Al2ZnGa2P4Se in P1 was studied in ML-DFT (r2SCAN), where its ε_∞ (r2SCAN) equals 8.0.
Within ML-DFT (r2SCAN), FeNi2ZnC (iron nickel zinc carbide) in P4/mmm, tetragonal is found to have a bare plasma frequency ω_pl of 2.27 eV.
Within ML-DFT (r2SCAN), BaB6O in P4/mmm, tetragonal is found to have a bare plasma frequency ω_pl of 1.78 eV.
a hexagonal Dy(0001) contact to cubic BaSnO3(100), fit 3 was studied in ML-r²SCAN+rVV10 with HSE06 band edges (remark: this method failed a lab check; 4f levels left out), where its barrier height Φ_Bn equals -0.92 eV.
VMn2Rh3 intermetallic in Pmmm, orthorhombic was studied in ML-DFT (r2SCAN), where its bare plasma frequency ω_pl equals 3.55 eV.
Within ML-DFT (r2SCAN), Ag2GeP2 in I-42d, tetragonal is found to have a shear modulus of 32.2 GPa.
Within ML-r²SCAN+rVV10 with HSE06 band edges, P63/mmc V2AlC(0001) on Fm-3m NaF(100) (remark: this method failed a lab check) is found to have a barrier height Φ_Bn of 2.25 eV.
amorphous Bi-Zr-O (cation ratio Bi:Zr = 53:47) was studied in ML-r²SCAN with HSE06's shift (remark: a learned potential made the glass; this method failed a lab check), where its estimated optical gap E_opt from Tauc extrapolation equals 3.53 eV.